Sr2Dy3InGa2S11 (space group P4_1, No. 76)
functional: ML-r2SCAN meta-GGA
isotope-pure κ_ph at room temperature, averaged over directions (BTE, r2SCAN): 1.06 W/m-K

fcc Cu(110)/tetragonal PtS(101) junction
functional: ML-r2SCAN+rVV10
remark: this method failed a lab check
ideal work of separation: 2.15 J/m2

Cu2B3N3I2 (space group P321), N on I's site
functional: ML-DD-RSH-CAM
remark: further charges may be stable
acceptor ionization energy (0/1-): 1.71 eV

AlAg6Au2 (space group P4/mmm, No. 123), (001) surface
functional: ML-r2SCAN meta-GGA
surface energy: 0.95 J/m2

EuTa8Pb3S18 (space group I-42m, No. 121)
functional: ML-HSE06 hybrid DFT
estimated E_gap: 0.00 eV

GaSbTe3W2Se3 (space group Pm, No. 6)
functional: ML-r2SCAN meta-GGA
shear elastic modulus: 19.3 GPa

YbSn9PH18S2O9 (space group P-1, No. 2)
functional: ML-r2SCAN+rVV10
average electron effective mass: 19.4 mₑ

BP(001)/RuSb interface
functional: ML-r2SCAN meta-GGA
interfacial energy σ: 0.96 J/m2